Predictions of a model fitted to DFT for known or invented materials (not first-principles results)

compound	symmetry	theory	result
RbZnHgS5	P3m1	ML-r2SCAN+rVV10 and r2SCAN	e⁻ polaron binding energy 37 meV
YPtBeGe2	I-4m2	ML-r2SCAN	predicted Eg^SOC 0.0 eV